Properties predicted by machine learning (not calculations):

Co1 Dy1 Si1 (#62) by ML-DFT-r2SCAN => spectral reflectance R(λ) at 633 nm 46.5 %
Ag1 Ca2 Sc7 (#99) by ML-DFT-r2SCAN => spectral reflectance R(λ) at 633 nm 57.2 %